Rough figures, taken from calculations and perturbed at random

approximate HSE06 predicts that an arsenic–arsenic defect pair (As(Ga)–As(Ga)) in zinc-blende GaAs in F4̄3m, cubic (remark: the host may rearrange around As_Ga–As_Ga(0)) has a (2+/0) defect level above the top of the valence band of 0.61 eV.